Machine-learning estimates for known or invented materials

According to ML-DFT (r2SCAN), a neutral O vacancy in CaY2GaO (P4/mmm) (O-rich) has a formation energy of 6.9 eV.
At the ML-DFT (r2SCAN) level, neutral v_C in hexagonal Ta3C2P (No. 194) (under carbon-rich conditions) shows a formation energy of 1.0 eV.